ML-r2SCAN+rVV10 predicts that C12H10N10Zn [P-1, #2] has a hole effective mass of 11.5 m_0.
ML-r2SCAN+rVV10 with HSE06 band edges gives a film of Ti3InN(100) on Ba2CaWO6(001) (remark: this method failed a lab check) an n-type barrier height of 0.51 eV.
ML-r2SCAN+rVV10 with HSE06 band edges gives R-3m PdCoO2(0001) on Fm-3m Cs2PtCl6(110) (remark: this method failed a lab check) an n-type barrier height of 0.66 eV.
ML-DFT (r2SCAN) gives Ta5V5Cu2Ru12 [P-3, #147] an estimated band gap of 0.00 eV.
ML-DFT (r2SCAN) predicts that dysprosium oxymolybdate (Dy2MoO6) [P2/c, #13] has a directionally averaged lattice thermal conductivity κ_l at 300 K for a monoisotopic composition (Peierls–Boltzmann equation, r2SCAN) of 4.0 W/(m·K).
ML-r2SCAN+rVV10 with HSE06 band edges gives an Al4CO4(110)/hexagonal CdS(10-10) heterostructure a VBO (Al4CO4 relative to CdS) of -0.71 eV.
ML-r2SCANh gives Ra2Cu2Si3Au4S11 [P-62m, #189] (remark: without LO-TO splitting) an ω_max(Γ) of 603 1/cm.
ML-r2SCAN+rVV10 gives amorphous Na86Mo14 oxynitride with 70% N (remark: a learned potential made the glass) a dens. of 3.07 g/cm³.
ML-DFT (r2SCAN) predicts that Ca3NiPt2Al6 [R-3m, #166] has a bulk modulus B_0 of 93 GPa.
ML-hybrid DFT (HSE06) gives Mg24Ru5MoO36 [P-3, #147] an estimated band gap of 1.25 eV.
ML-r2SCAN+rVV10 predicts that an Au(111)/Ga2AsP(100) [zincblende (110)] stack (remark: this method failed a lab check) has a work of interfacial separation of 1.37 J/m2.
ML-DFT (r2SCAN) gives amorphous Ni59Ti20P12Si9 (remark: a learned potential made the glass) a dens. of 7.01 g/cm³.
ML-hybrid DFT (HSE06) gives BaCaMgSbAs [Cmc21] an estimated band gap of 1.25 eV.
ML-r2SCAN+rVV10 with HSE06 band edges gives a SnO2(101)/Sr3V2O8(0001) heterostructure a VBO (SnO2 relative to Sr3V2O8) of -0.55 eV.
ML-DFT (r2SCAN) predicts that Sr8Cr7Cu8Ge24Mo [R3, #146] has a shear elastic modulus of 44.0 GPa.
ML-DFT (r2SCAN) predicts that amorphous Al2O3-Ta2O5 (molar ratio 60:40) (remark: a learned potential made the glass) has an energy of formation of -3.04 eV per atom.
ML-DFT (r2SCAN) gives the (10-13) surface of Gd3SiSb4Te7As3O3 [P3m1] (from the bulk band edges) an ionization potential of 4.69 eV.
ML-r2SCAN+rVV10 predicts that CuPd(110) on Al2O3(01−12) (corundum structure) (remark: this method failed a lab check) has a work of separation (WoS) of 1.36 J/m2.
ML-r2SCAN+rVV10 predicts that C6H14N4 [P21/c] has a bulk modulus B_0 of 13.5 GPa.
ML-DFT (r2SCAN) gives Ca2SnSe4 [Cmmm] an electronic part of the relative permittivity at the r²SCAN level of 6.26.
ML-hybrid DFT (HSE06) gives Mn4Al4Cr3CdO18 [P1, #1] an estimated band gap of 2.37 eV.
ML-DFT (r2SCAN) gives amorphous Al72B15Mo13 (remark: a learned potential made the glass) a dens. of 4.01 g/cm³.
ML-r2SCAN with HSE06 band edges predicts that H at an interstitial site in copper vanadium selenide (Cu3VSe4) [P-43m, #215] (at the defect's most favorable μ limit) (remark: further charges may be stable) has a defect formation energy E^f for a mid-gap Fermi level of 1.85 eV.
ML-RPBE gives a (0001)-oriented surface of MgGeAsSe [P-3m1, #164] a DFT-RPBE adsorption energy E_ads of S of 1.33 eV.
ML-r2SCAN+rVV10 gives Pnnm In4Te3(100) on P4/mmm TaRu(101) (remark: this method failed a lab check) a work of interfacial separation of 2.05 J/m2.
ML-DFT (r2SCAN) predicts that amorphous BaO-SiO2-TiO2 (molar ratio 58:39:3) (remark: a learned potential made the glass) has an estimated gap with tail states of 3.82 eV.
ML-r2SCAN+rVV10 with HSE06 band edges predicts that interstitial H in WS2 [P63/mmc] (remark: further charges may be stable) has a (+/0) thermodynamic transition level above the valence band edge of 1.07 eV.
ML-r2SCAN+rVV10 predicts that a cubic ZnS(100)/SrSiO3(100) stack (remark: this method failed a lab check) has a work of interfacial separation of 0.89 J/m2.
ML-DFT (r2SCAN) predicts that NaGaSb3As [Pnma, #62] has a bulk modulus B_0 of 27.6 GPa.
ML-r2SCAN+rVV10 gives monolayer Sb2Te3 in contact with Td-MoTe2 a work of separation without relaxation of 0.27 J/m2.
ML-r2SCAN+rVV10 predicts that amorphous Ge41Te33Si15Sb11 (remark: a learned potential made the glass) has a dens. of 5.12 g/cm³.
ML-r2SCAN+U gives the interchange of one In atom and one Ni atom in InNi2PSe6 [P2_1, #4] (charge: 0) an E_f (close antisite pair) of 1.14 eV.